Estimates, from a fitted model

ML-estimated band gap [eV]
Pb0.42Ge0.58Se: 0.8
Sr5Cd(Ga2Se5)3: 2.6
Pb2PdS6: 0.9
Pr1.99Nd0.01O3: 3.9
IrI3 (iridium(III) iodide): 1.5
Ag2SrSnS4: 1.6
Sr0.88Y0.12SnO3: 4.5
Tl1.8Li0.2SiF6: 5.9
Si0.01Ge0.99: 0.72
Sm2Ba6Ir4O17: 0.49
Cs0.1Rb0.9Br: 6.9
K2Sr2Co0.95Ag0.05Se2S2: 1.9
Sb2GeSe4 [#166]: 0.67
Sr0.02MgBa0.98SbCl: 1.6
Ga0.95Al0.05BiO3: 3.0
K3LiSe8Sn3: 2.1
Rb2Ba3Te4: 3.0
VBi0.96Ho0.04Se2O8: 2.3
Na0.7K0.3B5PbO9: 3.4
H7BrPCO3: 5.6
NdCuSeTe: 1.1
Cu2.02Zn0.91Sn1.04S2.43Se1.57: 1.3
In2HgO4: 2.4
Na5LaSe4 [#11]: 2.8